Pt3Si on GaP(001)
functional: ML-r2SCAN with HSE06 band edges
remark: this method failed a lab check
electron injection barrier: 1.30 eV

ScPt3 on GaAs(001)
functional: ML-r2SCAN with HSE06 band edges
remark: this method failed a lab check
electron injection barrier: 0.54 eV

dimolybdenum boride contact to gallium arsenide (001)
functional: ML-r2SCAN with HSE06 band edges
remark: this method failed a lab check
electron injection barrier: 0.63 eV

PdGa$_5$ contact to germanium(001)
functional: ML-r2SCAN with HSE06 band edges
remark: this method failed a lab check
electron injection barrier: 0.65 eV

TiPt$_8$ contact to silicon(110)
functional: ML-r2SCAN with HSE06 band edges
remark: this method failed a lab check
electron injection barrier: 0.66 eV

BeAu contact to 4H-SiC(000-1)
functional: ML-r2SCAN with HSE06 band edges
remark: this method failed a lab check
electron injection barrier: 1.91 eV

Mg$_2$Y contact to silicon(110), with C segregated at the interface
functional: ML-r2SCAN with HSE06 band edges
remark: this method failed a lab check
electron injection barrier: 0.39 eV

Pt3In on Si(110), with segregated Mg
functional: ML-r2SCAN with HSE06 band edges
remark: this method failed a lab check
electron injection barrier: 0.66 eV

Ti3Ir on O-terminated diamond(001)
functional: ML-r2SCAN with HSE06 band edges
remark: this method failed a lab check
electron injection barrier: 2.99 eV

VRh$_3$ contact to 6H-SiC(0001)
functional: ML-r2SCAN with HSE06 band edges
remark: this method failed a lab check
electron injection barrier: 1.55 eV

Mo$_8$P$_5$ contact to gallium arsenide (001)
functional: ML-r2SCAN with HSE06 band edges
remark: this method failed a lab check
electron injection barrier: 0.72 eV

WIr contact to aluminum nitride (0001)
functional: ML-r2SCAN with HSE06 band edges
remark: this method failed a lab check
electron injection barrier: 3.13 eV

platinum monogermanide contact to aluminum antimonide (001)
functional: ML-r2SCAN with HSE06 band edges
remark: this method failed a lab check
electron injection barrier: 0.97 eV

ScZn contact to gallium arsenide (001)
functional: ML-r2SCAN with HSE06 band edges
remark: this method failed a lab check
electron injection barrier: 0.33 eV

YGa$_6$ contact to aluminum arsenide (001)
functional: ML-r2SCAN with HSE06 band edges
remark: this method failed a lab check
electron injection barrier: 0.60 eV

Nb$_3$Au$_2$ contact to gallium antimonide (001)
functional: ML-r2SCAN with HSE06 band edges
remark: this method failed a lab check
electron injection barrier: 0.41 eV

titanium monoantimonide contact to diamond(110)
functional: ML-r2SCAN with HSE06 band edges
remark: this method failed a lab check
electron injection barrier: 4.33 eV

chromium contact to germanium(111)
functional: ML-r2SCAN with HSE06 band edges
remark: this method failed a lab check
electron injection barrier: 0.55 eV

Ti$_3$Sb contact to InGaAs$_2$(110)
functional: ML-r2SCAN with HSE06 band edges
remark: this method failed a lab check
electron injection barrier: -0.13 eV

strontium monogermanide contact to 6H-SiC(000-1)
functional: ML-r2SCAN with HSE06 band edges
remark: this method failed a lab check
electron injection barrier: 2.28 eV

Ti$_2$In$_5$ contact to AlGaAs$_2$(001)
functional: ML-r2SCAN with HSE06 band edges
remark: this method failed a lab check
electron injection barrier: 0.83 eV

TiCr$_2$ contact to zinc oxide (10-10)
functional: ML-r2SCAN with HSE06 band edges
remark: this method failed a lab check
electron injection barrier: -0.13 eV

PtAl2 on InGaP2(001)
functional: ML-r2SCAN with HSE06 band edges
remark: this method failed a lab check
electron injection barrier: 0.90 eV

molybdenum contact to H-terminated diamond(111)
functional: ML-r2SCAN with HSE06 band edges
remark: this method failed a lab check
electron injection barrier: 4.49 eV

tungsten contact to diamond(110)
functional: ML-r2SCAN with HSE06 band edges
remark: this method failed a lab check
electron injection barrier: 4.35 eV

TaV2 on 3C-SiC(110)
functional: ML-r2SCAN with HSE06 band edges
remark: this method failed a lab check
electron injection barrier: 0.36 eV

Pt$_2$Sn$_3$ contact to diamond(001)
functional: ML-r2SCAN with HSE06 band edges
remark: this method failed a lab check
electron injection barrier: 4.56 eV

Nb$_2$Se contact to β-Ga$_2$O$_3$(001)
functional: ML-r2SCAN with HSE06 band edges
remark: this method failed a lab check
electron injection barrier: 0.10 eV

CaBi$_2$ contact to gallium arsenide (110)
functional: ML-r2SCAN with HSE06 band edges
remark: this method failed a lab check
electron injection barrier: 0.69 eV

PtGe2 on CdTe(001)
functional: ML-r2SCAN with HSE06 band edges
remark: this method failed a lab check
electron injection barrier: 0.47 eV

CaPb$_3$ contact to 4H-SiC(000-1)
functional: ML-r2SCAN with HSE06 band edges
remark: this method failed a lab check
electron injection barrier: 2.50 eV

Ti$_3$Rh$_5$ contact to gallium nitride (0001)
functional: ML-r2SCAN with HSE06 band edges
remark: this method failed a lab check
electron injection barrier: 0.86 eV